Machine-learning estimates for possibly hypothetical materials (not first-principles results).

When the HfO2/BaCr interface is calculated with ML-r²SCAN (remark: a learned potential made the glass), the work of separation with slabs frozen at the interface geometry is 2.43 J/m².
When a neutral vacancy on the Ag sublattice in tetragonal Ag1 La1 O4 Sn1 (#129) (silver-rich environment) is calculated with ML-r²SCAN, the formation energy E_f is 0.77 eV.
We ran ML-r2SCAN+rVV10 with HSE06 band edges on cubic RbBr(110) on top of tetragonal HgCdTe2(100) [zincblende (110)] and found that its valence band offset of RbBr with respect to HgCdTe2 is -2.57 eV.
We ran ML-HSE06 on hexagonal H1 La1 O3 Si1 (#190) and found that its electronic contribution to the dielectric constant is 3.40.
When a-(GeO2)0.42(SiO2)0.36(ZrO2)0.22 is calculated with ML-r2SCAN+rVV10 (remark: a learned potential made the glass), the formation energy per atom is -2.55 eV per atom.
We ran ML-r2SCAN+rVV10 on the TiO2(101) (anatase type)–Ru(0001) interface (remark: this method failed a lab check) and found that its interface separation energy is 1.32 J/m².
We ran ML-r2SCAN+rVV10 and HSE06 on Er(OH)2Cl (Pnma) and found that its electronic contribution to the dielectric constant is 3.25.
When tetragonal Nb1 Os1 Zn4 Zr2 (#119) is calculated with ML-r²SCAN, the bare plasma frequency ω_pl is 3.00 eV.
We ran ML-r2SCAN+rVV10 on AgInTiTe3 (P21/m) and found that its bulk modulus B_0 is 33.9 GPa.
We ran ML-r²SCAN on the (0001) face of trigonal Au2 Mg1 Pd2 Sc1 (#164) and found that its WF is 4.28 eV.
When the olivine-type BeAl2O4(100)–Bi(0001) interface is calculated with ML-r2SCAN+rVV10 with HSE06 band edges, the n-type Schottky barrier is 5.26 eV.
When La(i) diffusion in tetragonal Ga1 La1 P2 (#122) (ion charge: 3, path: the easiest) is calculated with ML-HSE06 on a learned potential's paths, the migration energy ΔE_m is 0.97 eV.